Formula & Space group & Theory & Result \\
\hline
SrSi2O5 & P-1 & ML-r²SCAN & average linear thermal expansion coefficient at 300 K 9.2 ppm/K \\
Zr3IrCo4 & Pmmm & ML-r²SCAN, quasi-harmonic to first order & r²SCAN orientation-averaged coefficient of linear thermal expansion at 300 K 7.8 ppm/K \\
ordered SrGa$_2$Mo$_2$Se$_{1.5}$S$_{6.5}$ & P$\bar{1}$ & ML-r²SCAN+rVV10, quasi-harmonic to first order & r²SCAN orientation-averaged coefficient of linear thermal expansion at 300 K 8.7 ppm/K \\
nickel tantalate & Pbcn & ML-r²SCAN & average linear thermal expansion coefficient at 300 K 5.2 ppm/K \\
Al$_{10}$Sr$_3$GeSe$_{20}$ & C2/m & ML-r²SCAN, quasi-harmonic to first order & r²SCAN orientation-averaged coefficient of linear thermal expansion at 300 K 13.2 ppm/K \\
Tm$_2$N & R$\bar{3}$m & ML-r²SCAN+rVV10 & average linear thermal expansion coefficient at 300 K 7.4 ppm/K \\
Y6SiSe4 & C2/m & ML-r²SCAN, quasi-harmonic to first order & r²SCAN orientation-averaged coefficient of linear thermal expansion at 300 K 11.0 ppm/K \\
Ni$_{16}$Ge$_{15}$Sb & Pm & ML-r²SCAN, quasi-harmonic to first order & r²SCAN orientation-averaged coefficient of linear thermal expansion at 300 K 12.4 ppm/K \\